Machine-learning estimates, not calculations

| compound | method | remark | work of interfacial separation [J m⁻²] |
|---|---|---|---|
| C2/m Ni₃Sn₄(201̄) grown on Fm3̄m Pb(100) | ML-r²SCAN+rVV10 | - | 1.6 |
| Fm3̄m LiCl(100) grown on P4/nmm CaHI(001) | ML-r²SCAN+rVV10 | - | 0.2 |
| Pm3̄n Nb₃Sn(100) grown on Fd3̄m Si(100) | ML-r²SCAN+rVV10 | this method failed a lab check: work of separation | 3.5 |
| Pm-3m RbGeI3(100) on Pca21 PtGeSe(010) | ML-r²SCAN+rVV10 | - | 0.5 |